1. amorphous SiO2/HfO2 interface modified by an oxide layer of 50 at.% Be and 50 at.% W on a cation basis: ML-r2SCAN (remark: a learned potential made the glass; this method failed a lab check; the HfO2 is largely crystalline) gate threshold voltage shift 0.010 V
2. amorphous SiO2/HfO2 interface modified by an oxide layer of 50 at.% Cs and 50 at.% Y on a cation basis: ML-r2SCAN (remark: a learned potential made the glass; this method failed a lab check; the HfO2 is largely crystalline) gate threshold voltage shift -1.211 V